Estimates, from a fitted model

# ML-estimated bandgap [eV]; ML-estimated formation enthalpy [eV/atom]
TeAsBr: 1.47 -0.24
Rb2Nb4S11: 1.34 -1.15
Pr2Mo2O7: 0.39 -2.84
Si2.55Ge0.45Ru2: 0.66 -0.54
Ba4CdS5: 3.14 -2.05
Tl2Hg(GeSe3)2: 1.68 -0.35
Mn2.78Zn0.22O4 (space group I41/amd): 2.31 -2.03
K2.0295Rb0.0205Mn0.98Ge0.99Se4: 2.11 -0.96